# Values estimated by a neural network for real and hypothetical materials (not simulated directly)

ML-r2SCAN run on ScNi₂RhB (Pmmm, #47) finished: formation energy = -0.58 eV/atom
an ML model of a learned potential run on glassy Ta₀.₅₃Si₀.₄₇O₁.₁₅₆N₀.₇₃₉ finished: density = 5.54 g/cm³
ML-r2SCAN run on Cd₄OSe₃ (P6₃, #173) finished: bulk modulus = 58 GPa
an ML model of a learned potential run on glassy Ge₁₄Sb₁₁Te₇₅ finished: density = 5.67 g/cm³
ML-r2SCAN+rVV10 run on amorphous Ta65Pb32Nb3 oxide (remark: a learned potential made the glass) finished: density = 7.81 g/cm³
ML-r2SCAN run on RhSi on 4H-SiC(0001̄) finished: interface energy = 1.76 J/m²
ML-r2SCAN run on CrNi₄RuW (Amm2, #38) finished: plasma frequency = 2.87 eV
ML-r2SCAN run on Ho2Mo3Ge4 (P-3) finished: formation energy = -0.52 eV/atom
ML-r2SCAN+rVV10 run on bilayer CdBr(OH) (remark: this method failed a lab check) finished: work of separation = 0.279 J/m²
ML-r2SCAN run on Mg₂Ga₂O₅ (Pbcm, #57) finished: electronic permittivity by r2SCAN = 3.35
ML-HSEsol run on Ag₁₆Zn₈RuSi₇Se₂₄S₈ (Cm, #8) finished: estimated band gap = 1.21 eV
ML-r2SCAN+rVV10 with HSE06 band edges run on monolayer PtS2 on PdTe2 (remark: this method failed a lab check) finished: electron barrier = 0.74 eV